ML estimates for materials that may not exist

Crystal	Functional	Remark	Result
β-Ga₂O₃/β-(Al₀.₇₅Ga₀.₂₅)₂O₃ interface, (010) orientation, at the in-plane lattice constant of β-In₀.₂₅Ga₁.₇₅O₃	an ML model of a dielectric-dependent hybrid + spin-orbit coupling	this method failed a lab check	Ec(β-Al₁.₅Ga₀.₅O₃) - Ec(β-Ga₂O₃) 1.39 eV
β-(In₀.₁₂₅Ga₀.₈₇₅)₂O₃/β-AlGaO₃ interface, (001) orientation, at the in-plane lattice constant of β-Al₀.₅Ga₁.₅O₃	an ML model of a dielectric-dependent hybrid + spin-orbit coupling	this method failed a lab check	Ec(β-AlGaO₃) - Ec(β-In₀.₂₅Ga₁.₇₅O₃) 1.14 eV
Sr₀.₅Pb₀.₅HfO₃/NaTa₀.₅Sb₀.₅O₃ interface, (001) orientation, at the in-plane lattice constant of Ba₀.₅Pb₀.₅HfO₃	an ML model of a dielectric-dependent hybrid + spin-orbit coupling	this method failed a lab check	Ec(NaTa₀.₅Sb₀.₅O₃) - Ec(Sr₀.₅Pb₀.₅HfO₃) -1.11 eV
β-In0.25Ga1.75O3/β-Al1.5Ga0.5O3 on β-Al1.25In0.25Ga0.5O3(−201)	an ML model of a dielectric-dependent hybrid + spin-orbit coupling	this method failed a lab check	Ec(β-Al₁.₅Ga₀.₅O₃) - Ec(β-In₀.₂₅Ga₁.₇₅O₃) 1.31 eV
β-Al₀.₇₅In₀.₂₅GaO₃/β-Al₀.₅In₀.₂₅Ga₁.₂₅O₃ interface, (010) orientation, at the in-plane lattice constant of β-Al₀.₅Ga₁.₅O₃	an ML model of a dielectric-dependent hybrid + spin-orbit coupling	this method failed a lab check	Ec(β-Al₀.₅In₀.₂₅Ga₁.₂₅O₃) - Ec(β-Al₀.₇₅In₀.₂₅GaO₃) -0.30 eV
PbSn₀.₅Ti₀.₅O₃/SrHfO₃ interface, (001) orientation, at the in-plane lattice constant of LaInO₃	an ML model of a dielectric-dependent hybrid + spin-orbit coupling	this method failed a lab check	Ec(SrHfO₃) - Ec(PbSn₀.₅Ti₀.₅O₃) 2.20 eV
β-AlIn₀.₂₅Ga₀.₇₅O₃/β-Al₀.₅In₀.₂₅Ga₁.₂₅O₃ interface, (001) orientation, at the in-plane lattice constant of β-In₀.₅Ga₁.₅O₃	an ML model of a dielectric-dependent hybrid + spin-orbit coupling	this method failed a lab check	Ec(β-Al₀.₅In₀.₂₅Ga₁.₂₅O₃) - Ec(β-AlIn₀.₂₅Ga₀.₇₅O₃) -0.32 eV
LaAlO3/K0.5Ag0.5TaO3 on CaTiO3(001)	an ML model of a dielectric-dependent hybrid + spin-orbit coupling	this method failed a lab check	Ec(K₀.₅Ag₀.₅TaO₃) - Ec(LaAlO₃) -1.84 eV
β-AlIn₀.₂₅Ga₀.₇₅O₃/β-Al₀.₂₅In₀.₅Ga₁.₂₅O₃ interface, (010) orientation, at the in-plane lattice constant of β-Ga₂O₃	an ML model of a dielectric-dependent hybrid + spin-orbit coupling	this method failed a lab check	Ec(β-Al₀.₂₅In₀.₅Ga₁.₂₅O₃) - Ec(β-AlIn₀.₂₅Ga₀.₇₅O₃) -0.93 eV
Ba₀.₅Sr₀.₅ZrO₃/Sr₀.₅Pb₀.₅ZrO₃ interface, (001) orientation, at the in-plane lattice constant of LaInO₃	an ML model of a dielectric-dependent hybrid + spin-orbit coupling	this method failed a lab check	Ec(Sr₀.₅Pb₀.₅ZrO₃) - Ec(Ba₀.₅Sr₀.₅ZrO₃) 0.00 eV
BiAl₀.₇₅Sc₀.₂₅O₃/LaGaO₃ interface, (001) orientation, at the in-plane lattice constant of SrTiO₃	an ML model of a dielectric-dependent hybrid + spin-orbit coupling	this method failed a lab check	Ec(LaGaO₃) - Ec(BiAl₀.₇₅Sc₀.₂₅O₃) 1.76 eV
PbSn₀.₅Ti₀.₅O₃/Ba₀.₅Ca₀.₅ZrO₃ interface, (001) orientation, at the in-plane lattice constant of Ba₀.₅Pb₀.₅TiO₃	an ML model of a dielectric-dependent hybrid + spin-orbit coupling	this method failed a lab check	Ec(Ba₀.₅Ca₀.₅ZrO₃) - Ec(PbSn₀.₅Ti₀.₅O₃) 1.23 eV
La0.5Y0.5Ga0.25Sc0.75O3/AgTa0.75Nb0.25O3 on LaAl0.25Sc0.75O3(001)	an ML model of a dielectric-dependent hybrid + spin-orbit coupling	this method failed a lab check	Ec(AgTa₀.₇₅Nb₀.₂₅O₃) - Ec(La₀.₅Y₀.₅Ga₀.₂₅Sc₀.₇₅O₃) -2.82 eV
β-Al0.75Ga1.25O3/β-Al0.5In0.5GaO3 on β-Ga2O3(−201)	an ML model of a dielectric-dependent hybrid + spin-orbit coupling	this method failed a lab check	Ec(β-Al₀.₅In₀.₅GaO₃) - Ec(β-Al₀.₇₅Ga₁.₂₅O₃) -0.49 eV
K0.5Na0.5NbO3/LaAlO3 on Sr0.5Pb0.5ZrO3(001)	an ML model of a dielectric-dependent hybrid + spin-orbit coupling	this method failed a lab check	Ec(LaAlO₃) - Ec(K₀.₅Na₀.₅NbO₃) 2.01 eV
SrTi0.25Ge0.75O3/KTaO3 on CaSnO3(001)	an ML model of a dielectric-dependent hybrid + spin-orbit coupling	this method failed a lab check	Ec(KTaO₃) - Ec(SrTi₀.₂₅Ge₀.₇₅O₃) -0.49 eV
LaScO3/Ca0.5Pb0.5TiO3 on BaZr0.75Sn0.25O3(001)	an ML model of a dielectric-dependent hybrid + spin-orbit coupling	this method failed a lab check	Ec(Ca₀.₅Pb₀.₅TiO₃) - Ec(LaScO₃) -2.60 eV
YInO₃/YLuO₃ interface, (001) orientation, at the in-plane lattice constant of BaSnO₃	an ML model of a dielectric-dependent hybrid + spin-orbit coupling	this method failed a lab check	Ec(YLuO₃) - Ec(YInO₃) 1.94 eV
β-Al₀.₅In₀.₂₅Ga₁.₂₅O₃/β-AlIn₀.₅Ga₀.₅O₃ interface, (2̄01) orientation, at the in-plane lattice constant of β-Al₀.₅Ga₁.₅O₃	an ML model of a dielectric-dependent hybrid + spin-orbit coupling	this method failed a lab check	Ec(β-AlIn₀.₅Ga₀.₅O₃) - Ec(β-Al₀.₅In₀.₂₅Ga₁.₂₅O₃) -0.01 eV
BaZr0.5Ti0.5O3/PbHf0.25Ti0.75O3 on LaGaO3(001)	an ML model of a dielectric-dependent hybrid + spin-orbit coupling	this method failed a lab check	Ec(PbHf₀.₂₅Ti₀.₇₅O₃) - Ec(BaZr₀.₅Ti₀.₅O₃) -0.60 eV
β-Al0.5In0.25Ga1.25O3/β-Al0.5Ga1.5O3 on β-In0.5Ga1.5O3(010)	an ML model of a dielectric-dependent hybrid + spin-orbit coupling	this method failed a lab check	Ec(β-Al₀.₅Ga₁.₅O₃) - Ec(β-Al₀.₅In₀.₂₅Ga₁.₂₅O₃) 0.16 eV
LaSc₀.₅In₀.₅O₃/KNbO₃ interface, (001) orientation, at the in-plane lattice constant of KNbO₃	an ML model of a dielectric-dependent hybrid + spin-orbit coupling	this method failed a lab check	Ec(KNbO₃) - Ec(LaSc₀.₅In₀.₅O₃) -3.55 eV
Ba₀.₅Pb₀.₅SnO₃/BiAl₀.₅Y₀.₅O₃ interface, (001) orientation, at the in-plane lattice constant of La₀.₅Bi₀.₅Al₀.₂₅In₀.₇₅O₃	an ML model of a dielectric-dependent hybrid + spin-orbit coupling	this method failed a lab check	Ec(BiAl₀.₅Y₀.₅O₃) - Ec(Ba₀.₅Pb₀.₅SnO₃) 0.95 eV
LaAl₀.₇₅In₀.₂₅O₃/PbTiO₃ interface, (001) orientation, at the in-plane lattice constant of Ba₀.₅Ca₀.₅Sn₀.₇₅Ti₀.₂₅O₃	an ML model of a dielectric-dependent hybrid + spin-orbit coupling	this method failed a lab check	Ec(PbTiO₃) - Ec(LaAl₀.₇₅In₀.₂₅O₃) -2.66 eV